Estimated by a model fitted to DFT

ML-DFT-HSE06 predicts that Te$_{O}$-P$_{Si}$ in α-quartz silica in P3$_2$21 has a pair binding energy (energy cost of separating the pair) for P$_{Si}$[−] + Te$_{O}$[0] → (P$_{Si}$–Te$_{O}$)[−] of 1.9 eV.

ML-DFT-HSE06 predicts that P on Zr's site next to Re on Zr's site in monoclinic ZrO2 in P21/c (remark: shallow levels aren't counted) has a (2−/−) CTL above the VBM of 4.7 eV.